Please note that all values here are machine-learned estimates of the indicated method's results, not actual calculations or measurements. Some random noise has been added.

This section concerns the S interstitial located at the Si(110)/Nb (bcc) boundary (remark: an idealized interface), whose interface segregation energy (lowest-energy interface site minus semiconductor bulk site) in ML-r2SCAN is -1.7 eV.
Note on the nearest-neighbour configuration of Re at a site normally held by Ge and Ti on the Ge sublattice in germanium: pair dissociation energy (energy needed to split the neutral pair into isolated neutral defects) with ML-HSE06 is 0.86 eV.
Note on the Co_Ge substitutional defect paired with Cd on the Si sublattice at nearest-neighbour distance in SiGe (F-43m): binding energy (energy released when two neutral defects form a neutral pair) with ML-HSE06 is about 0.48 eV.
The table lists the ML-r2SCAN+rVV10 relaxed work of separation (impurity left on the energetically preferred surface) for Ta(110) on MoN(10-10) (δ-MoN structure) with an amount of O equivalent to 0.44 ML where the two meet (remark: this method has passed no lab check, and failed one on pairs that react) as 2.3 J/m².
Turning to Sb(0001) bonded to W2C(111) (ζ-Fe2N structure) with S at a coverage of 1.20 ML in between (remark: not checked against measurements), the ML-r2SCAN relaxed work of separation amounts to 0.0 J/m2.
Note on H substituting for Si adjacent to an interstitial Zn atom in silicon: binding energy (energy released when two neutral defects form a neutral pair) with ML-HSE06 is 3.9 eV.
The table lists the ML-HSE06 pair dissociation energy (energy needed to split the neutral pair into isolated neutral defects) for vanadium at an interstitial site next to an extra Zr atom between lattice sites in bixbyite Y2O3 as 1.25 eV.
Within ML-HSE06, the binding energy (cost of moving the two defects far apart, all species neutral) for the first-neighbour pair formed by a single O interstitial and a single As atom replacing O in monoclinic HfO2 comes to about 3.29 eV.
Applied to the Sn(100)/fluorite-type CeO2(111) boundary decorated with 5.2 atoms of C per square nanometre (remark: this method failed a lab check: a work of adhesion's change between two substrates), ML-r2SCAN+rVV10 gives the relaxed work of separation (cost per unit area of detaching the film, with the impurity on the more favourable face) as 0.69 J/m².
We report the ML-r2SCAN segregation energy (best interface site versus semiconductor bulk, negative values favour pile-up) for a single Bi atom replacing Si placed at the La5Si3-on-Si(001) interface (remark: an idealized interface) as -1.55 eV.
Note that the ML-r2SCAN relaxed adhesion energy (work per area to split the interface, minimized over which surface keeps the impurity) for the Bi(0001)/Ti-ended TiB2(0001) (aluminium diboride structure) stack with C at an areal density of 12.6 nm^-2 between the layers (remark: not checked against measurements) is about 0.40 J/m².
This section concerns a pair of adjacent defects in WSe2 (P63/mmc) comprising the Mn interstitial and a single Ni interstitial, whose pair stabilization energy (energy saved by combining two neutral defects into a neutral complex) in ML-HSE06 is about 0.73 eV.
The ML-HSE06 prediction for the pair binding energy of substitutional Bi on the La site adjacent to one Cu atom in an interstitial position in La2O3 (remark: all defects neutral) is 1.2 eV.
For the vacancy-centred SbMg3V cluster in germanium (remark: all defects neutral), the ML-HSE06 overall binding energy is about 4.4 eV.
Q: What is the ML-r2SCAN segregation energy (minimum dopant energy over interface sites minus its energy within the semiconductor) for a single As atom replacing Ge at the interface of Au2Ga on Ge(001) (remark: an idealized interface)? A: -1.4 eV.
In ML-HSE06, the association energy (energy released on pairing, with all species neutral) associated with Nb on the Al sublattice and the H_N substitutional defect in adjacent positions in the wurtzite AlN lattice is 2.97 eV.
ML-r2SCAN separation energy per unit area (after relaxation, impurity kept on the side that minimizes the energy) for Cu(111) bonded to lithium niobate-type LiTaO3(10-10) with 5.0 atoms of Cl per square nanometre in between (remark: not checked against measurements): 0.03 J/m2.
